Learned estimates of DFT results for materials that may not exist (not first-principles results).

formula, space group, system, functional, frequency below which heat is carried (90%) [cm-1]
CaDy2Te4, P2/m, at 300 K, ML-r²SCAN, 87
NiPdCrF6, "C2/c, No. 15", at T = 300 K, ML-r2SCAN+U, 161